Values estimated by a neural network for materials that may not exist (not simulated directly).

When the (100) Rb₂Se₂O₇ surface (C2/c, no. 15) (from the bulk band edges) is calculated with ML-hybrid DFT (HSE06), the ionization energy is 8.11 eV.
When the (101̄) C₁₀H₁₃NO surface (P2₁, no. 4) (from the bulk band edges) is calculated with ML-DFT (r2SCAN), the ionization energy is 5.41 eV.
We ran ML-r2SCAN+U on the (110) surface plane of strontium iron niobium oxide (Sr₄FeNbO₈) (Cmmm, no. 65) (from the bulk band edges) and found that its ionization energy is 3.55 eV.
When the (001) surface plane of zirconium platinum indium arsenide (Zr₂Pt₂InAs) (I4̄2d, no. 122) (from the bulk band edges) is calculated with ML-hybrid DFT (HSE06), the ionization energy is 4.82 eV.
When the (001) surface plane of yttrium manganese molybdenum oxide (Y₁₈MnMo₅O₃₆) (P1, no. 1) (from the bulk band edges) is calculated with ML-hybrid DFT (HSE06), the ionization energy is 3.79 eV.
When the (131) surface plane of gold nickel hafnium sulfide (Au₂NiHf₂S₆) (C2/m, no. 12) (from the bulk band edges) is calculated with ML-DFT (r2SCAN), the ionization energy is 5.74 eV.
When the (110) Ra₂(Te₂)F₂ surface (C2/m, no. 12) (from the bulk band edges) is calculated with ML-hybrid DFT (HSE06), the ionization energy is 4.17 eV.
We ran ML-DFT (r2SCAN) on the (010) surface of Li2CN2 (C2/m) (from the bulk band edges) and found that its ionization energy is 5.27 eV.
We ran ML-hybrid DFT (HSE06) on the (001) Ag₂HgSiTe₂Se₂ surface (Amm2, no. 38) (from the bulk band edges) and found that its ionization energy is 5.15 eV.
When the (011) surface plane of barium strontium titanium oxide (BaSr₂TiO₅) (P2/m, no. 10) (from the bulk band edges) is calculated with ML-hybrid DFT (HSE06), the ionization energy is 4.87 eV.
We ran ML-hybrid DFT (HSE06) on the (001) surface of Pt2SnO6 (C2/m) (from the bulk band edges) and found that its ionization energy is 8.10 eV.
We ran ML-hybrid DFT (HSE06) on the (11-20) surface of Mg6TiO8 (P63mc) (from the bulk band edges) and found that its ionization energy is 6.52 eV.
We ran ML-hybrid DFT (HSE06) on the (110) surface plane of cesium lead germanide (Cs₂PbGe) (I4̄c2, no. 120) (from the bulk band edges) and found that its ionization energy is 2.36 eV.
When the (511̄) K₂Cr₂AsSe₆ surface (C2/m, no. 12) (from the bulk band edges) is calculated with ML-r2SCAN+rVV10, the ionization energy is 4.85 eV.
When the (010) surface of In2HfF6 (C2/m) (from the bulk band edges) is calculated with ML-r2SCAN+rVV10, the ionization energy is 5.36 eV.
When the (213̄0) aluminum fluoride surface (P6/mmm, no. 191) (from the bulk band edges) is calculated with ML-DFT (r2SCAN), the ionization energy is 11.49 eV.